Estimates, from a fitted model

For each compound: ML-estimated thermal conductivity [W/(cm K)]; ML-estimated modulus of rigidity [GPa]
Nb6Fe25Se27: 0.0176 23.9
V3N5: 0.153 97
La0.01Yb0.99VO4: 0.0419 55
SrAg2SnSe4: 0.00494 14.3
Li5ScAs2O9: 0.0250 45.8
Nb0.9Mn0.1C: 0.279 188
Mg0.98Zn0.02O: 0.279 128
CdAgScSe3: 0.0081 19.9
C5.98O0.02H6: 0.059 3.40
Nd3Al5O12: 0.083 102
BaGeAs2: 0.0242 20.5
CuSi3Cl14: 0.0115 4.86
TaFeP: 0.094 142
K3AgTe2: 0.0109 7.3
BaAg2SnO4: 0.0163 24.7
Lu2Ni4Ge4O15: 0.0370 68
Sr6Na2Mn2Ru2O17: 0.0174 55
Cs2CaDyH7: 0.0155 15.5
Cs3K3MgSn6H20: 0.0102 8.6
CsLi2Br3: 0.0063 9.5
NaPHO3F: 0.0134 16.3
Sr3Ga2Te2Se4: 0.0072 18.2
InPd2Ni: 0.446 50
GdNi4Ge12: 0.125 50
Ba0.72Sr0.28SnS3 (Pm-3m): 0.0087 27.8
AsK5Si2: 0.0094 8.5
Bi4Sn3O12: 0.0250 56
Ba2Mg3In2C3O14: 0.0242 42.0
Y4Bi2O9: 0.0212 49.7
TaMgBi (P4/nmm): 0.0474 29.1
MgMn4Se4O15: 0.0184 34.2
ZnS0.9Se0.1 (P63mc): 0.072 32.5